| crystal | space group | system | method | remark | E(0/-) - E$_{VBM}$ [eV] |
|---|---|---|---|---|---|
| GeTe$_{2}$O$_{6}$ | No. 14 | H at an interstitial site | ML-hybrid DFT (HSE06) | further charges may be stable | 4.08 |